Every entry in this file is a machine-learned estimate of what the listed functional would return, not a calculated or measured result. Some random noise has been added.

Density functional theory with ML-HSE06 puts the binding energy E<sub>b</sub> (neutral defects, positive means attraction) for the W<sub>i</sub>–Ca<sub>Al</sub> pair in corundum (Al<sub>2</sub>O<sub>3</sub>) at about 6.25 eV.
According to ML-HSE06, the binding energy Eb for neutral pair from neutral constituents (positive if bound) for substitutional palladium paired with substitutional vanadium in Si-I equals 2.2 eV.
Density functional theory with ML-HSE06 puts the binding energy (positive if they attract) (between neutral defects) for Se on Si's site next to interstitial Co in zinc-blende SiGe (F-43m, an ordered alloy) at 0.8 eV.
The solute segregation energy (energy with the dopant at its preferred interface site less that with it in the semiconductor) for an interstitial palladium atom at the plane of contact between ruthenium dioxide and SiGe (100) (remark: an idealized interface), according to ML-r²SCAN, is -1.6 eV.
If you need the pair binding energy for neutral defects (isolated defects minus complex) for a Ga vacancy defect complexed with an As-for-Ga substitution (Vac_Ga–As_Ga) in beta-gallium sesquioxide (#12), ML-HSE06 gives 5.37 eV.
Question: For a single sulfur atom replacing Si at the Gd3Si5/SiGe (100) interface (remark: an idealized interface), what is the energy of segregation (dopant at the optimal interface site minus dopant in the semiconductor) in ML-r²SCAN? Answer: about -4.8 eV.
The ML-HSE06 number for the binding energy (positive means attraction) for neutral defects of the complex formed by O-site S and Ga-site Zr in InGaZnO₄ (IGZO) (P2/m, monoclinic, compositionally ordered alloy) is about -0.3 eV.
The ML-r2SCAN+rVV10 result for the relaxed interfacial work of separation of copper (111) on iridium oxide (101) with 8.2e14 aluminum atoms per square centimetre between them (remark: this method has passed no lab check, and failed one on pairs that react) is 1.9 J/m2.
The ML-HSE06 data give the binding energy of the complex (positive means attraction) for neutral pair from neutral constituents for interstitial Hf next to interstitial O in zinc-blende AlAs (F-43m) as 2.6 eV.
The ML-r2SCAN+rVV10 result for the relaxed work of separation (cost per unit area of detaching the film, with the impurity on the more favourable face) of rhodium (111) on magnesium oxide (110) with 3.2 atoms of hydrogen per square nanometre between them (remark: this method failed a lab check: a work of adhesion's change between two substrates) is 1.84 J/m2.
If you need the interfacial dopant segregation energy for zinc substituting for Si at the Be5Au/silicon (100) interface (remark: an idealized interface), ML-r²SCAN gives -2.15 eV.
